Machine-learning estimates, not calculations

* P6/mmm ZrB2(10-11) deposited on Fm-3m PtSn2(110): estimated r2SCAN+rVV10 work of separation 2.24 J/m2
* Pm-3m PrMg(110) deposited on P-6m2 WN(10-10): estimated r2SCAN+rVV10 work of separation 2.76 J/m2
* P4/nmm PbBrF(001) deposited on F-43m ZnTe(100): estimated r2SCAN+rVV10 work of separation 0.45 J/m2
* P-3m1 Ta2C(0001) deposited on R-3m As(0001): estimated r2SCAN+rVV10 work of separation 2.4 J/m2
* Fm-3m Ir2P(111) deposited on C2/c LaNbO4(110): estimated r2SCAN+rVV10 (remark: this method failed a lab check: work of separation) work of separation 1.05 J/m2
* P-62m Pd2Ge(10-10) on P63/mmc Ru(10-10): estimated r2SCAN+rVV10 work of separation 3.86 J/m2
* P4/mmm TaRu(101) deposited on Fm-3m HfO2(110): estimated r2SCAN+rVV10 (remark: this method failed a lab check: work of separation) work of separation 2.57 J/m2
* Pm-3m MgPd(110) on Fm-3m ScB12(110): estimated r2SCAN+rVV10 work of separation 3.11 J/m2
* P42/nmc Nb4O5(201) on P63/mmc Zr(10-11): estimated r2SCAN+rVV10 work of separation 3.19 J/m2
* R-3m GaGeTe(0001) deposited on I41/amd YPO4(100): estimated r2SCAN+rVV10 work of separation 0.31 J/m2
* Cmcm HfGe2(021) deposited on I4/mcm CuAl2(110): estimated r2SCAN+rVV10 work of separation 1.87 J/m2
* I4/mcm Hf2Ge(112) deposited on P63/mmc Dy(10-10): estimated r2SCAN+rVV10 work of separation 2.79 J/m2
* Fm-3m TbN(100) deposited on P63/mmc LiNbO2(0001): estimated r2SCAN+rVV10 work of separation 1.04 J/m2
* I4/m Ti5Te4(110) deposited on Fm-3m CaS(100): estimated r2SCAN+rVV10 (remark: this method failed a lab check: work of separation) work of separation 0.37 J/m2
* Cmcm ScSi(001) deposited on C2/m Sc2Si2O7(110): estimated r2SCAN+rVV10 (remark: this method failed a lab check: work of separation) work of separation 1.01 J/m2
* F-43m BeS(111)B on Fd-3m ZnGa2O4(111): estimated r2SCAN+rVV10 work of separation 3.22 J/m2